Estimated by a model fitted to DFT

| formula | functional | remark | result |
|---|---|---|---|
| Fm-3m Na2Te(110) on R-3c Ga2O3(01-12) | ML-predicted r2SCAN+rVV10 | - | separation work 0.66 J/m² |
| Zr3O(0001) (R-3c) grown on MgTiO3(01-12) (R-3) | ML-predicted r2SCAN+rVV10 | this method failed a lab check: work of separation | separation work 2.57 J/m² |
| YSi2(001) (I41/amd) grown on CoSi(100) (P213) | ML-predicted r2SCAN+rVV10 | - | separation work 2.55 J/m² |
| Pd3Te2(010) (Cmcm) grown on ScRh3(111) (Pm-3m) | ML-predicted r2SCAN+rVV10 | - | separation work 2.77 J/m² |
| F-43m GaAs(100) on Fd-3m Co3O4(100) | ML-predicted r2SCAN+rVV10 | - | separation work 2.36 J/m² |
| Rh(111) (Fm-3m) grown on CuI(10-10) (P63mc) | ML-predicted r2SCAN+rVV10 | this method failed a lab check: work of separation | separation work 1.81 J/m² |
| Ni(111) on top of FeB-type TiSi(001) | ML-predicted r2SCAN+rVV10 | this method has passed no lab check, and failed one on pairs that react | ideal work of separation (W_sep) 3.85 J/m² |
| TaB2(0001) (P6/mmm) grown on BP(111)A (F-43m) | ML-predicted r2SCAN+rVV10 | this method failed a lab check: work of separation | separation work 4.58 J/m² |
| TaTe2(20-1) (C2/m) grown on WTe2(001) (Pmn21) | ML-predicted r2SCAN+rVV10 | - | separation work 0.33 J/m² |
| FeAl3Si2(110) (Pbcn) grown on Mo(110) (Im-3m) | ML-predicted r2SCAN+rVV10 | - | separation work 4.16 J/m² |
| CoPt(100) (P4/mmm) grown on CaF2(110) (Fm-3m) | ML-predicted r2SCAN+rVV10 | this method failed a lab check: work of separation | separation work 1.41 J/m² |
| LaBi(100) (Fm-3m) grown on ThO2(111) (Fm-3m) | ML-predicted r2SCAN+rVV10 | this method failed a lab check: work of separation | separation work 0.75 J/m² |
| V8N(100) (P42/mnm) grown on ThCl4(001) (I41/amd) | ML-predicted r2SCAN+rVV10 | this method failed a lab check: work of separation | separation work 1.28 J/m² |
| SrRuO3(010) (Pnma) grown on HfO2(001) (P42/nmc) | ML-predicted r2SCAN+rVV10 | this method failed a lab check: work of separation | separation work 1.26 J/m² |
| CsO(010) (Immm) grown on BaTe2(100) (I4/mcm) | ML-predicted r2SCAN+rVV10 | - | separation work 0.68 J/m² |
| W2C(111) (Pbcn) grown on Ag2F(01-11) (P-3m1) | ML-predicted r2SCAN+rVV10 | - | separation work 2.67 J/m² |
| Hf3Te2(001) (I4/mmm) grown on W(100) (Im-3m) | ML-predicted r2SCAN+rVV10 | - | separation work 1.87 J/m² |
| P21/m ZrTe3(10-1) on I-42d CaGeN2(001) | ML-predicted r2SCAN+rVV10 | this method failed a lab check: work of separation | separation work 1.18 J/m² |
| Pm-3m NiAl(110) on I4/mmm Th2N2Te(102) | ML-predicted r2SCAN+rVV10 | this method failed a lab check: work of separation | separation work 0.95 J/m² |
| Y2C3(100) (I-43d) grown on CuAu(001) (P4/mmm) | ML-predicted r2SCAN+rVV10 | - | separation work 2.61 J/m² |
| Mo2C(010) (Pbcn) grown on RhF3(01-12) (R-3c) | ML-predicted r2SCAN+rVV10 | this method failed a lab check: work of separation | separation work 3.03 J/m² |
| Ti3Al(10-10) (P63/mmc) grown on Ga(111) (Cmce) | ML-predicted r2SCAN+rVV10 | - | separation work 3.35 J/m² |
| Cu2GeSe3(010) (Cc) grown on SrSnO3(001) (Pnma) | ML-predicted r2SCAN+rVV10 | - | separation work 1.22 J/m² |
| Pmc21 InGaN2(010) [wurtzite (10-10)] on Pna21 ZnGeN2(010) | ML-predicted r2SCAN+rVV10 | - | separation work 2.04 J/m² |